Estimated by a model fitted to DFT

Within ML-predicted HSE06, a tin atom occupying a hafnium site paired with an extra, interstitial hydrogen atom in o-HfO2 (Pca21) (remark: shallow levels aren't counted) is found to have a position of the +1/-1 level above the VBM of 3.92 eV.